Estimates, from a fitted model

Columns: ML-estimated work function [eV]; ML-estimated enthalpy of formation [eV per atom]; ML-estimated bulk modulus [GPa]; ML-estimated highest phonon frequency [cm⁻¹]
ZrS0.6Se1.4: 5.28 -1.59 37.0 310
Cs2S0.05Te0.95I6: 4.95 -0.85 12.9 180
Y2CdSi2: 3.66 -0.73 85 340
Sc0.1Ti0.9: 3.98 -0.04 96 270
Ba4LiCr2N7: 3.14 -0.94 73 970
Tl2SnI6: 5.36 -0.55 14.7 160
Ta3RuO6: 4.16 -2.39 234 720
Ti0.7Sr0.3B6 [Pm-3m]: 3.83 -0.41 188 1100
Be0.92Cl0.08: 4.73 -0.17 107 860
KMn2O4: 3.71 -2.04 85 720
BaFe1.75Co0.25As2: 3.14 -0.64 69 280
Ca0.54La0.46B6: 2.78 -0.45 175 1100
LaZnTeI2Br: 4.98 -1.40 21.0 220
Ca0.9Yb0.1B6: 2.96 -0.44 160 1300
Zr5Ca8: 2.91 0.01 32.4 190
LaGe2: 3.71 -0.71 71 230